compound  symmetry  case  theory  remark  result
(331) Ca3Gd surface  Pm-3m  -  ML-r2SCAN  -  work function 2.95 eV
Lu7BiTa8O32  C2  -  ML-r2SCAN  -  effective mass of holes 4.7 m_e
ZrGe2O6  C2/c  (110) surface, from the bulk band edges  ML-HSE06  -  ionisation energy 8.65 eV
ZnSrOSe  P63mc  -  ML-r2SCAN  -  low-frequency dielectric constant 10.1
amorphous As50F32Y18 oxynitride with 17% N  -  -  ML-HSE06  a learned potential made the glass  estimated bandgap with tail states 3.99 eV
1L α-In2Se3 (octahedral In down) contacted by VTe2  -  -  ML-r2SCAN+rVV10 with HSE06 band edges  this method failed a lab check  electron Schottky barrier -0.16 eV
glassy SnGeSbTe (atomic ratio Sn:Ge:Sb:Te = 4:59:11:26)  -  -  ML-r2SCAN+rVV10  a learned potential made the glass  ΔEf 0.11 eV/atom
Sc2Sn2O7  Fd-3m  tin–scandium anti-site defect pair, charge: 0  ML-r2SCAN  -  defect formation energy E_form of a closely spaced antisite pair 1.89 eV